Machine-learning estimates, not calculations

diamond cubic Si, V_Si-Co_i complex / ML-predicted HSE06 / binding energy (attraction positive) for v_Si(0) + Co_i(+1) → v_Si–Co_i(+1): 1.15 eV